Estimated by a model fitted to DFT

[ML-r²SCAN+rVV10] P213 PdGa(100) on Fm-3m Co2MnGe(111): work of interfacial separation = 3.5 J m-2
[ML-r²SCAN+rVV10] Pm-3m Ni3Si(100) on F-43m BN(100) (remark: this method failed a lab check: work of separation): work of interfacial separation = 3.94 J m-2
[ML-r²SCAN+rVV10] P63/mcm Zr5Ge3(10-10) on I4/mcm Mo2B(001): work of interfacial separation = 4.38 J m-2
[ML-r²SCAN+rVV10] SrZnF4(101) [I41/a] grown on CaMg2N2(10-11) [P-3m1]: work of interfacial separation = 1.59 J m-2
[ML-r²SCAN+rVV10] LaB6(111) [Pm-3m] grown on Cu3Ge(100) [Pmmn]: work of interfacial separation = 1.69 J m-2
[ML-r²SCAN+rVV10] Cr2AlC(0001) [P63/mmc] grown on Co2MnGe(100) [Fm-3m]: work of interfacial separation = 5.58 J m-2
[ML-r²SCAN+rVV10] BaAgSb(10-12) [P63/mmc] grown on BN(0001) [P63/mmc]: work of interfacial separation = 0.31 J m-2
[ML-r²SCAN+rVV10] Rh(001) on Sr-ended SrZrO3(010) (orthorhombic perovskite structure) (remark: this method failed a lab check: a work of adhesion's change between two substrates): work of separation (WoS) = 1.35 J m-2
[ML-r²SCAN+rVV10] P42/mnm RuO2(100) on I41/amd Mo2N(001): work of interfacial separation = 3.47 J m-2
[ML-r²SCAN+rVV10] Mo(110) [Im-3m] grown on BiO2(111) [C2/c] (remark: this method failed a lab check: work of separation): work of interfacial separation = 5.69 J m-2
[ML-r²SCAN+rVV10] HfSiS(001) [P4/nmm] grown on ZrO2(001) [P42/nmc] (remark: this method failed a lab check: work of separation): work of interfacial separation = 2.05 J m-2
[ML-r²SCAN+rVV10] BeO(0001)B [P63mc] grown on BaI2(001) [Pnma]: work of interfacial separation = 0.77 J m-2
[ML-r²SCAN+rVV10] Hf(10-10) [P63/mmc] grown on ZrO2(100) [P42/nmc] (remark: this method failed a lab check: work of separation): work of interfacial separation = 2.15 J m-2
[ML-r²SCAN+rVV10] P-1 Nb2Se9(001) on P-4m2 InGaAs2(001) [zincblende (100)]: work of interfacial separation = 0.54 J m-2
[ML-r²SCAN+rVV10] Nb(110)/MnP-structured NiGe(011) (remark: this method has passed no lab check, and failed one on pairs that react): work of separation (WoS) = 3.39 J m-2
[ML-r²SCAN+rVV10] YbPd(111) [Pm-3m] grown on YSe(100) [Fm-3m]: work of interfacial separation = 1.84 J m-2
[ML-r²SCAN+rVV10] Ti(0001)/FeSi-structured RhSi(001) (remark: this method has passed no lab check, and failed one on pairs that react): work of separation (WoS) = 4.33 J m-2
[ML-r²SCAN+rVV10] Sn(100)/β-NaFeO2-structured MgSiN2(100) (remark: this method failed its lab check): work of separation (WoS) = 1.23 J m-2
[ML-r²SCAN+rVV10] P42/ncm AuI(001) on R-3c Al2O3(0001): work of interfacial separation = 0.39 J m-2
[ML-r²SCAN+rVV10] Fm-3m MgSe(100) on P42/nmc HgI2(001): work of interfacial separation = 0.2 J m-2
[ML-r²SCAN+rVV10] P42/n Nb3Si(110) on P63/mmc Ti3Al(0001): work of interfacial separation = 4.35 J m-2
[ML-r²SCAN+rVV10] NiSb(10-10) [P63/mmc] grown on Ba4As2O(001) [I4/mmm] (remark: this method failed a lab check: work of separation): work of interfacial separation = 1.18 J m-2
[ML-r²SCAN+rVV10] Pm-3m Ni3Ge(111) on P-3m1 CaCd2As2(0001) (remark: this method failed a lab check: work of separation): work of interfacial separation = 1.61 J m-2
[ML-r²SCAN+rVV10] Sr(111)/TiO2-terminated cubic perovskite-structured BaTiO3(001) (remark: this method failed a lab check: a work of adhesion's change between two substrates): work of separation (WoS) = 2.35 J m-2
[ML-r²SCAN+rVV10] MgPSe3(0001) [R-3] grown on NiBr2(0001) [R-3m]: work of interfacial separation = 0.26 J m-2
[ML-r²SCAN+rVV10] Ag(110) [Fm-3m] grown on Zr5Al3C(0001) [P63/mcm]: work of interfacial separation = 2.61 J m-2
[ML-r²SCAN+rVV10] Pd3Te2(010) [Cmcm] grown on Sn(100) [I41/amd]: work of interfacial separation = 1.72 J m-2
[ML-r²SCAN+rVV10] Ga(010)/sinoite-structured Si2N2O(110) (remark: this method failed its lab check): work of separation (WoS) = 1.52 J m-2
[ML-r²SCAN+rVV10] NbRh3(110) [Pm-3m] grown on AgI(100) [F-43m] (remark: this method failed a lab check: work of separation): work of interfacial separation = 1.73 J m-2
[ML-r²SCAN+rVV10] Ti(0001) [P63/mmc] grown on YH2(111) [Fm-3m]: work of interfacial separation = 2.4 J m-2
[ML-r²SCAN+rVV10] Pmc21 AlGaN2(010) [wurtzite (10-10)] on F-43m SiC(111)B: work of interfacial separation = 3.03 J m-2
[ML-r²SCAN+rVV10] Nb3Pt(110) [Pm-3n] grown on InSe(0001) [P63/mmc] (remark: this method failed a lab check: work of separation): work of interfacial separation = 2.2 J m-2